# Values estimated by a neural network

| Compound | Symmetry | Theory | Magnetic moment [μB per atom] |
|---|---|---|---|
| FeAu2Al5 | No. 11 | ML-r2SCAN meta-GGA | 0.000 |